ML estimates for real and hypothetical materials (not simulated directly).

crystal, space group, system, theory, remark, result
Nb₃Sb, Iba2, -, ML-PBEsol + spin-orbit coupling, -, resistivity ρ at 300 K 96 uOhm cm
molybdenum containing dissolved ruthenium at 550 kelvin, -, -, ML-r²SCAN, -, intergranular segregation free energy -0.96 eV
BiGaIr2Se6, P21/m, Ga vacancy, ML-HSE06, further charges may be stable, (0/-1) charge transition level above the VBM 0.14 eV
orthorhombic BaH₂ (100)/monoclinic As₂Se₃ (010), -, -, ML-r2SCAN+rVV10 with HSE06 band edges, -, valence band discontinuity ΔE_v (positive if higher in the film) -0.53 eV
Mg2VO3, P-3m1, -, "ML-HSE06, on the structure from r2SCAN", -, electronic contribution to the dielectric constant 3.73
orthorhombic LiC (101) on top of trigonal GeO₂ (101̄0), -, -, ML-r2SCAN+rVV10, this method failed a lab check, work per unit area to separate the interface into two free surfaces 1.73 J/m²
MnSB, C2/m, -, ML-r²SCAN, -, formation energy -0.52 eV per atom
I4/m Nb5Te4(110) on P-43m Cu3VS4(110), -, -, ML-r2SCAN+rVV10 with HSE06 band edges, this method failed a lab check, φ_Bn 0.92 eV
Ca₃Nb₄Si₄SnO₂₂, P1, -, ML-r²SCAN, -, formation energy -2.98 eV per atom
(001) WPd₂Os surface, Cmcm, -, ML-RPBE, -, E_ads(H) from RPBE -0.47 eV
Al₃In₃As₂P₄, R3m, -, ML-HSE06, -, static relative permittivity 10.7
LaCo₆Ge₆, P6̄m2, -, ML-r²SCAN, -, shear modulus of elasticity 87 GPa
hexagonal MoS₂ (0001) on top of orthorhombic CoAsS (010), -, -, ML-r2SCAN+rVV10, this method failed a lab check, work per unit area to separate the interface into two free surfaces 0.36 J/m²
triclinic HfZrO₄ (101) [baddeleyite (-101)]/monoclinic Nb₂O₅ (100), -, -, ML-r2SCAN+rVV10 with HSE06 band edges, -, valence band discontinuity ΔE_v (positive if higher in the film) 0.38 eV
"amorphous Ge–Al–Y–O–N (27.4 at.% Ge, 7.4 at.% Al, 2.2 at.% Y, 50.4 at.% O and 12.6 at.% N)", -, -, ML-r²SCAN, a learned potential made the glass, predicted bandgap with tail states 2.96 eV
"amorphous Zr–Hf–Al–Si–O–N (29.6 at.% Zr, 3.1 at.% Hf, 3.1 at.% Al, 3.1 at.% Si, 30.5 at.% O and 30.5 at.% N)", -, -, ML-r2SCAN+rVV10, a learned potential made the glass, Young's modulus 152 GPa
YMg₂V₂Ge₃W, P3̄m1, -, ML-r²SCAN, -, formation energy -0.34 eV per atom
"amorphous Ti–Mg–Si–O (25.4 at.% Ti, 8.7 at.% Mg, 2.2 at.% Si and 63.8 at.% O)", -, -, ML-r²SCAN, a learned potential made the glass, static k value 22.8
LaCd, Pm3̄m, -, ML-r²SCAN, -, predicted energy gap 0.00 eV
"amorphous Al–Si–O (33 at.% Al, 5.8 at.% Si and 61.2 at.% O)", -, -, ML-HSE06, a learned potential made the glass, predicted bandgap with tail states 5.35 eV
monoclinic CuAl (001) on top of rhombohedral Sb₂Te₂Se (0001), -, -, ML-r2SCAN+rVV10, this method failed a lab check, work per unit area to separate the interface into two free surfaces 0.88 J/m²
"amorphous Al–Ti–La–O (17.3 at.% Al, 11.7 at.% Ti, 8.7 at.% La and 62.3 at.% O)", -, -, ML-r2SCAN with HSE06's shift, a learned potential made the glass; this method failed a lab check, predicted optical band gap (Tauc) 4.54 eV
MgCu2Zn, P4/mmm, -, ML-r²SCAN, -, Drude plasma frequency 8.72 eV
P63/mmc AuSn(0001) on P41212 SiO2(101), -, -, ML-r2SCAN+rVV10 with HSE06 band edges, this method failed a lab check, φ_Bn 3.35 eV
amorphous Pt40B29Ca20Al11 oxide, -, -, ML-r2SCAN with HSE06's shift, a learned potential made the glass; this method failed a lab check, predicted optical band gap (Tauc) 3.99 eV
"amorphous Zr–Hf–O–N (21.3 at.% Zr, 16.8 at.% Hf, 33.4 at.% O and 28.5 at.% N)", -, -, ML-r2SCAN+rVV10, a learned potential made the glass, Young's modulus 156 GPa
Cd0.375Mg0.625Te/InAs on GaSb(001), -, -, ML-HSE06 + spin-orbit coupling, this method failed a lab check, valence band discontinuity ΔE_v (positive if higher in the first layer) -0.34 eV
Li₇AlGe₂Se₂O₁₅, P1̄, -, ML-r2SCAN+rVV10, -, bulk modulus B 109 GPa
Pnma Sb2Se3(100) on Cm B4C(010), -, -, ML-r2SCAN+rVV10 with HSE06 band edges, -, valence band discontinuity ΔE_v (positive if higher in the film) 0.91 eV
RhTe–GaN (101̄0) interface, -, -, ML-r2SCAN with HSE06 band edges, this method failed a lab check, φ_Bn 1.40 eV
"cubic InP (110) on top of orthorhombic Sr₂Ta₂O₇ (010), coincidence cell 2", -, -, ML-r2SCAN+rVV10, this method failed a lab check, work per unit area to separate the interface into two free surfaces 0.68 J/m²
GeS monolayer contacted by TaN (100), -, -, ML-r2SCAN+rVV10, -, W_ad (unrelaxed) 2.70 J/m²